ML estimates for possibly hypothetical materials:

Calculations on Nb13Al9Cu24Sb3P (Pm-3m) with ML-r2SCAN yield an estimated energy gap of 0.00 eV.

Calculations on Tb2Ni6InAl9 (P6/mmm) with ML-r2SCAN yield a Drude plasma frequency calculated with r2SCAN of 4.05 eV.

Calculations on Bi4NaReS10 (P-1) with ML-HSE06 yield an estimated energy gap of 0.83 eV.

With ML-r2SCAN+rVV10, we obtain for CeRbSe3Tl (P-3m1) (at a temperature of 300 K) an isotope-pure lattice thermal conductivity (LTC) of 1.15 W/(m K).

Calculations on amorphous Si–Sc–Ti–O–N (23.2 at.% Si, 13.4 at.% Sc, 2.8 at.% Ti, 38.2 at.% O and 22.5 at.% N) with an ML model of a learned potential yield a mass density (ρ) of 3.10 g/cm3.

With ML-r2SCAN, we obtain for largely disordered RuTl on amorphous Al2O3 (remark: a learned potential made the glass; this method failed a lab check) an effective work function of the metal on the dielectric of 4.06 eV.

With ML-r2SCAN, we obtain for CCr2Si2Sr (P4/mmm) a formation energy from the elements of -0.22 eV/atom.

Calculations on double-layer Ca2CuO2I2 with ML-r2SCAN+rVV10 (remark: this method failed a lab check) yield a work of separation of 0.254 J/m^2.

Calculations on Hf5Mg3Sc6Cu4O26 (P1) with ML-PBE0 (remark: without LO-TO splitting) yield a top zone-centre optical mode of 729 cm⁻¹.

Calculations on GaMgNaTe3 (Cm) with ML-r2SCAN+rVV10 yield a modulus of rigidity (G) of 9.7 GPa.

With ML-r2SCAN, we obtain for B6BaNi12 (R-3m) a bulk modulus B of 188 GPa.

With ML-RPBE, we obtain for the (0001) facet of Au6Cu7 (R-3m) a N adsorption energy (RPBE) of 1.95 eV.